formula  space group  system  method  remark  result
Cr2Pt6B  Fm-3m  -  ML-r2SCAN meta-GGA  -  enthalpy of formation -0.31 eV per atom
Cu(001) on a BaO(110) (rock salt structure) substrate  -  -  ML-r2SCAN+rVV10  this method failed a lab check  interface separation energy 1.14 J/m²
tetragonal Ag9SnPb2F21  P4/mnc, #128  -  ML-r2SCAN meta-GGA  -  average lattice thermal conductivity κL at 300 K without isotope scattering (Boltzmann transport equation, r2SCAN) 0.57 W/(m K)
tetragonal Sc2Mo5As4Pt  P-42m, #111  -  ML-r2SCAN meta-GGA  -  compression modulus 167 GPa
triclinic PtGe10Se2H8Br2Cl2  P-1, #2  -  ML-r2SCAN+rVV10  -  mh 0.99 m₀
triclinic Se18Ba22N4O8  P-1, #2  -  ML-r2SCAN+rVV10  -  electron effective mass 3.4 m₀
hexagonal Ca23PtSb8(ScO3)8  P-6m2, #187  (11-22) slab  ML-r2SCAN meta-GGA  -  surface energy 1.00 J/m²
Y2RuGaC  P4/mmm  -  ML-r2SCAN meta-GGA  -  compression modulus 116 GPa
C4H12As2O10Se2V2  P21/c  -  ML-r2SCAN+rVV10  -  enthalpy of formation -0.92 eV per atom
Fm-3m Ag(110) on P212121 GeF2(100)  -  -  ML-r2SCAN+rVV10 with HSE06 band edges  this method failed a lab check  barrier height ΦBn 2.02 eV
Bi(0001) on a NaCl(001) (rock salt structure) substrate  -  -  ML-r2SCAN+rVV10 with HSE06 band edges  -  barrier height ΦBn 3.16 eV
InAs/InP0.5Sb0.5 on InP0.375Sb0.625(001)  -  -  ML-HSE06+SOC  this method failed a lab check  CBM of the second layer relative to the first layer 0.51 eV